Surrogate-model predictions

{"compound": "Fm-3m TbTe(100)/P4/nmm HfSiS(001) interface", "method": "ML-r2SCAN+rVV10", "ideal work of separation [J/m^2]": 0.64}
{"compound": "Pa-3 MgTe2(100)/Pnna GeAsSe(001) interface", "method": "ML-r2SCAN+rVV10", "ideal work of separation [J/m^2]": 0.24}
{"compound": "R-3c Ga2O3(0001)/P-3m1 Sm2O2S(0001) interface", "method": "ML-r2SCAN+rVV10", "ideal work of separation [J/m^2]": 1.34}
{"compound": "P6/mmm MgB2(10-11)/R-3m NaRhO2(10-14) interface", "method": "ML-r2SCAN+rVV10", "remark": "this method failed a lab check: work of separation", "ideal work of separation [J/m^2]": 2.38}
{"compound": "P63/mmc V2AlC(0001)/Fm-3m NaI(100) interface", "method": "ML-r2SCAN+rVV10", "remark": "this method failed a lab check: work of separation", "ideal work of separation [J/m^2]": 0.75}
{"compound": "Immm V3B4(110) on P6/mmm TaB2(10-12)", "method": "ML-r2SCAN+rVV10", "ideal work of separation [J/m^2]": 4.1}
{"compound": "Fm-3m ScB12(110) on P63/mmc Ti2GaN(0001)", "method": "ML-r2SCAN+rVV10", "ideal work of separation [J/m^2]": 5.77}
{"compound": "R-3m MoB2(10-14) on Pmmn Ag3Sn(100)", "method": "ML-r2SCAN+rVV10", "ideal work of separation [J/m^2]": 2.18}